SrHf0.5Ti0.5O3/PbSnO3 on KTaO3(001) by an ML model of a dielectric-dependent hybrid+SOC (remark: this method failed a lab check) => valence-band offset (SrHf₀.₅Ti₀.₅O₃ minus PbSnO₃) -0.70 eV